Surrogate-model predictions

silicon, Se at a site normally held by Si adjacent to one Co atom in an interstitial position
functional: ML-predicted HSE06
remark: shallow levels aren't counted
+2/+1 level, VBM-referenced: 0.12 eV

wurtzite GaN in P63mc, Cl at an interstitial site next to substitutional Hf on the Ga site
functional: ML-predicted HSE06
remark: shallow levels aren't counted
transition level above valence band (+2/+1): 1.8 eV

cubic Sc2O3 in Ia-3, Hf in place of one Sc atom next to a S_O substitution
functional: ML-HSE06
remark: shallow levels aren't counted
(+5/+3) level measured from the valence band maximum: 1.02 eV

HfZrO4 in Pc, complex of As at a Zr site and Zn in place of one Zr atom, an ordered alloy
functional: ML-HSE06
remark: shallow levels aren't counted
ε(-3/-5) above the valence band maximum: 4.99 eV

In0.5Ga0.5As, with In and Ga in alternate (001) planes (the real alloy is mostly random), interstitial O atom immediately neighbouring a single Mn interstitial
functional: ML-HSE06
remark: shallow levels aren't counted
+1/0 charge-state transition energy above the VBM: 0.59 eV

2H-WSe2 in P63/mmc, 1NN complex of a single Ti atom replacing W with the Ge-on-W substitution
functional: surrogate HSE06
remark: shallow levels aren't counted
location of ε(-1/-2) above the valence band edge: 0.64 eV

zinc-blende GaAs, Mg-on-Ga substitution in the first coordination shell of Nb substituting for Ga
functional: ML-predicted HSE06
remark: shallow levels aren't counted
thermodynamic charge transition level (+1/0) from the valence band: 0.67 eV

α-quartz SiO2, C_O-Li_i complex
functional: ML-HSE06
remark: shallow levels aren't counted
transition level above valence band (+3/+2): 1.06 eV

sphalerite (ZnS), F_S-F_S pair
functional: ML-predicted HSE06
remark: shallow levels aren't counted
+2/0 ionization level above the VBM: 2.14 eV

zinc-blende ZnSe in F-43m, nearest-neighbor pair of a Si atom occupying a Se site and In substituting for Zn
functional: surrogate HSE06
remark: shallow levels aren't counted
transition level above valence band (0/-1): 1.01 eV

theta-Al2O3, 1NN complex of a vacancy left by a missing O atom with Ge occupying one Al site
functional: surrogate HSE06
remark: shallow levels aren't counted
energy of the -1/-3 transition above the valence band top: 6.47 eV

cubic BN, Cl_N-Mo_B pair
functional: ML-estimated HSE06
remark: shallow levels aren't counted
energy of the 0/-1 transition above the valence band top: 5.35 eV

hexagonal La2O3, single Se atom replacing O next to substitutional C on the La site
functional: ML-estimated HSE06
remark: shallow levels aren't counted
energy of the +7/+5 transition above the valence band top: 0.53 eV

bixbyite In2O3 in Ia-3, W on In's site next to interstitial Cu
functional: estimated HSE06
remark: shallow levels aren't counted
transition level above valence band (+4/+3): 2.09 eV

monoclinic ZrO2, Ge at a site normally held by Zr directly beside a single In atom replacing Zr
functional: surrogate HSE06
remark: shallow levels aren't counted
position of the +1/0 level above the VBM: 0.53 eV

4H-SiC in P63mc, Se at a site normally held by Si in the first coordination shell of the S_C substitutional defect
functional: ML-estimated HSE06
remark: shallow levels aren't counted
+2/+1 level, VBM-referenced: 2.21 eV

HfSiO4 in I41/amd, C_i interstitial next to a F_i interstitial
functional: ML-HSE06
remark: shallow levels aren't counted
transition level above valence band (+1/0): 3.54 eV

C in Fd-3m, complex of germanium on the carbon site and the carbon vacancy
functional: ML-estimated HSE06
remark: shallow levels aren't counted
transition level above valence band (+1/0): 0.3 eV

rhombohedral LaAlO3, nearest-neighbor pair of Zn substituting for La and Zn at a La site
functional: estimated HSE06
remark: shallow levels aren't counted
transition level above valence band (-2/-4): 5.12 eV

tetragonal rutile SnO2, complex of Mg at a Sn site and Mg on the Sn site
functional: ML-predicted HSE06
remark: shallow levels aren't counted
transition level for 0/-1 relative to the VBM: 1.13 eV

zinc-blende SiGe in F-43m, substitutional P on the Si sublattice paired with interstitial Cr, an ordered alloy
functional: ML-predicted HSE06
remark: shallow levels aren't counted
E(+1/0) − E_VBM: 0.96 eV

beta-silicon nitride, carbon interstitial defect complexed with a vanadium interstitial defect
functional: estimated HSE
remark: shallow levels aren't counted
ε(2-/-) − E_v: 5.31 eV

monoclinic HfO2 in P21/c, B-on-Hf substitution and the B_Hf substitutional defect side by side
functional: ML-predicted HSE06
remark: shallow levels aren't counted
+2/+1 thermodynamic level (from VBM): 0.84 eV

zircon, ZrSiO4, Y-on-Si substitution as a nearest neighbour of Fe occupying one Si site
functional: ML-predicted HSE06
remark: shallow levels aren't counted
transition level above valence band (-2/-3): 5.31 eV